Values estimated by a neural network for materials that may not exist (not first-principles results):

Formula	Symmetry	Method	States at the Fermi level [per eV per atom]
Mn3Bi6Sb2As8	Cmmm	ML-DFT-r2SCAN	0.270